Neural-network predictions for known or invented materials (not first-principles results).

1. Bi₃DyPbSi₃O₁₃(0001) surface (space group P3), from the bulk band edges: ML-r2SCAN+rVV10 (remark: 4f levels left out) ionisation energy 5.42 eV
2. P6222 TaGe2(0001) on Fm-3m SnTe(100): ML-r2SCAN+rVV10 (remark: this method failed a lab check) ideal work of separation 1.35 J/m²
3. Mg dissolved in Ag at 550 K: ML-r²SCAN ΔG_seg at grain boundaries -0.14 eV
4. W₂SnSe₄Cl₂(112̄0) surface (space group P3̄m1): ML-r2SCAN+rVV10 ionisation energy 5.18 eV
5. BiSr₄SbO (space group Cmcm): ML-r2SCAN and r2SCAN+rVV10 high-frequency dielectric constant ε∞ 7.62
6. InNH₃F₃ bilayer: ML-r2SCAN+rVV10 (remark: this method failed a lab check) W_sep 0.532 J/m²
7. BeScMgOF₅ (space group P2₁/m): ML-r2SCAN+rVV10, averaged at 300 K direction-averaged hole mass 6.4 m₀
8. HgBe2Se3 (space group Fdd2): ML-HSE06 estimated bandgap energy 2.58 eV